Machine-learned estimates follow: all values approximate what the named method would give, and none is a calculation or measurement. Some random noise has been added.

With estimated HSE06, the neutral-state binding energy for an extra S atom between lattice sites adjacent to one Nb atom in place of a host Ge atom in SiGe (F-43m) is about 2.44 eV.
Here the pair binding energy for a single Si vacancy in the first coordination shell of Sb at a site normally held by C in SiC (P63mc) (remark: all defects neutral) is given by estimated HSE06 as about 7.85 eV.
The table lists the estimated HSE06 pair dissociation energy (energy needed to split the neutral pair into isolated neutral defects) for the Sn-on-Ga substitution with the F_P substitutional defect as its nearest neighbour in GaP (F-43m) as 1.0 eV.
Estimated HSE06 | the first-neighbour pair formed by one P atom in place of a host O atom and the Co interstitial in SrTiO3 (I4/mcm) | association energy (energy released on pairing, with all species neutral) | 2.9 eV
For reference, the estimated r2SCAN impurity-modified work of separation for Rh(111)/PtCoO2(01-12) (delafossite structure) with 1.2e15 S atoms per square centimetre between film and substrate (remark: not checked against measurements) is about 0.43 J/m².
